Compound, Space group, System, Theory, Remark, Result
AgPdSb2O6, Cmmm, -, ML-DFT-r2SCAN, -, ΔHf -0.99 eV atom⁻¹
LiRuF6, R-3, -, ML-DFT-r2SCAN, -, CBM effective mass 23.2 m₀
GaBiS3O9, "C2/m, monoclinic", -, ML-r2SCAN+rVV10, -, hole effective mass 4.0 m₀
Sr7Ca5, "Cmmm, orthorhombic", -, ML-DFT-PBEsol, -, bulk resistivity at room temperature 28.7 μΩ-cm
FeAsP, P21/c, -, ML-DFT-r2SCAN, -, mean κ_lat at 300 K with no phonon–isotope scattering (r2SCAN phonon BTE) 35 W/m·K
TaSbO5, "P-62m, hexagonal", -, ML-DFT-r2SCAN, -, estimated VBM–CBM gap 2.87 eV
a-Nb75N15Li10 (2.525 g/cm3), -, -, ML-r2SCAN+rVV10, a learned potential made the glass, formation energy per atom -0.07 eV atom⁻¹
β-Ga0.75Al1.25O3/β-Al0.25In0.5Ga1.25O3 heterojunction (substrate: β-Al0.75In0.25GaO3(010)), -, -, an ML model of a dielectric-dependent hybrid + spin-orbit coupling, this method failed a lab check, conduction band offset (second layer relative to the first layer) -1.59 eV
Zn3Te2Se, Cc, Zn vacancy, ML-DFT-HSE06, further charges may be stable, (0/-1) charge transition level above the VBM 0.31 eV
Y8CoZn2, "P-1, triclinic", -, ML-DFT-r2SCAN, -, estimated VBM–CBM gap 0.00 eV
interface between Ta3Ni and a-HfO2, -, -, ML-DFT-r2SCAN, a learned potential made the glass; this method failed a lab check, effective work function (EWF) 3.78 eV
SrY2Te4(100) surface, "P4mm, tetragonal", -, ML-r2SCAN+rVV10, -, surface formation energy 0.59 J/m^2
CoGe3O8, C2, -, ML-r2SCAN+U, -, G-modulus 24.2 GPa
Ni2PdGa, "P1, triclinic", -, ML-DFT-r2SCAN, -, ΔHf -0.28 eV atom⁻¹
LaPb3 on Ga2AsP(001), -, -, ML-DFT-r2SCAN, -, interface energy E_int 0.05 J/m^2
"CaHCl(001)/GaAs(100) heterojunction, coincidence cell 4", -, -, ML-r2SCAN+rVV10 with HSE06 band edges, -, valence band offset (film relative to the substrate) -2.73 eV